A fitted model's guesses for materials that may not exist (not first-principles results).

[ML-DFT-r2SCAN] Pt3Ga on ZnO(000-1): interface energy E_int = 1.1 J m⁻²
[ML-r2SCAN+rVV10] C₂F₄O₆S₄ (P2₁/c): me* = 5 m_0
[ML-r2SCAN+rVV10] melt-quenched amorphous S-Ge-Sn (37 at.% Ge and 12 at.% Sn, balance S) (remark: a learned potential made the glass): gravimetric density = 3.9 g cm⁻³
[ML-DFT-r2SCAN] a-Co-Y-B (32 at.% Y and 21 at.% B, balance Co) (remark: a learned potential made the glass): gravimetric density = 6.1 g cm⁻³
[ML-DFT-r2SCAN] amorphous SiO₂–HfO₂ dielectric stack incorporating a layer of Ho–Ca–O with cation fractions of 50% Ho and 50% Ca (remark: a learned potential made the glass; this method failed a lab check; the HfO2 is largely crystalline): shift in threshold voltage = -0.64 V
[ML-DFT-r2SCAN] Al₄InSe₆Te₆Zn₅ (P2): optical dielectric constant calculated with r2SCAN = 7.1
[ML-DFT-r2SCAN] Ba₂N₄UZn (P2/m): me* = 1.8 m_0
[ML-r2SCAN+rVV10] melt-quenched amorphous Te-As-Si (34 at.% As and 6 at.% Si, balance Te) (remark: a learned potential made the glass): energy of formation from the elements = 0.1 eV/atom